README: all listed values are machine-learned estimates of what the stated method would give and should not be cited as calculations or measurements. Some random noise has been added.

Estimated energy of segregation (dopant at the optimal interface site minus dopant in the semiconductor) for an interface between Pd2Ga and Si(110) containing one scandium atom in an interstitial position (remark: an idealized interface) (estimated r2SCAN): -2.4 eV.
We report the estimated r2SCAN dopant segregation energy (best interface site relative to the semiconductor interior, negative if the interface is preferred) for the fluorine interstitial at the Si(001) face beneath a layer of a-Ga0.7La0.3O1.5 (remark: an idealized interface; a learned potential made the glass) as -1.3 eV.
Here the interface segregation energy (referenced to the dopant inside the semiconductor, negative if the best interface site attracts it) for substitutional magnesium at the interface that Ge(001) forms with Sc (remark: an idealized interface) is given by estimated r2SCAN as -1.7 eV.
For the interfacial segregation energy (energy at the preferred interface site, taking the semiconductor interior as zero) for the TaGe2/Si(110) heterointerface hosting the Sn_Si substitutional defect (remark: an idealized interface), the estimated r2SCAN value is -0.3 eV.
Within estimated r2SCAN, the interfacial dopant segregation energy for the Ti_i defect where Sb meets SiGe(110) (remark: an idealized interface) comes to -0.60 eV.
When the La/Si(110) heterointerface hosting a substitutional aluminum atom (remark: an idealized interface) is treated with estimated r2SCAN, the dopant segregation energy (best interface site relative to the semiconductor interior, negative if the interface is preferred) is -1.28 eV.
Estimated r2SCAN predicts the segregation energy (dopant energy at the best interface site minus that inside the semiconductor) for interstitial tungsten at the interface that Si(110) forms with Cr3Si (A15) (remark: an idealized interface) to be -2.55 eV.
Modelling interstitial manganese in the interfacial region of Cu3Se2/Si(001) (remark: an idealized interface) with estimated r2SCAN, one finds that the interface segregation energy is -0.59 eV.
What does estimated r2SCAN give for the segregation energy (negative when the best interface site is more stable than a site inside the semiconductor) of interstitial boron at the interface of a-Mg0.8Al0.2O1.1 on Si(001) (remark: an idealized interface; a learned potential made the glass)? about -1.22 eV.
According to estimated r2SCAN, the bulk-to-interface transfer energy (dopant energy at the best interface site minus that in the semiconductor) for an extra carbon atom between lattice sites at an interface site in the Zr2Ag/Si(001) stack (remark: an idealized interface) equals -3.5 eV.
Checked the estimated r2SCAN interfacial segregation energy for a substitutional selenium atom at an interface site in the W/Si(110) stack (remark: an idealized interface) and got -1.6 eV.
Question: For interstitial chromium where a-Ba0.8La0.2O1.1 meets Si(001) (remark: an idealized interface; a learned potential made the glass), what is the interfacial segregation energy (energy at the preferred interface site, taking the semiconductor interior as zero) in estimated r2SCAN? Answer: -0.3 eV.
The entry for the selenium-on-Si substitution at the buried interface of Nb3Ge-covered Si(111) (remark: an idealized interface) records the estimated r2SCAN minimum segregation energy (interface minus semiconductor interior, at the most favourable site) as -2.2 eV.
For reference, the estimated r2SCAN dopant segregation energy (positive if the dopant prefers the semiconductor interior to every interface site) for an extra palladium atom between lattice sites at the interface of a-Lu0.8Ti0.2O1.6 on Si(001) (remark: an idealized interface; a learned potential made the glass) is about -0.7 eV.
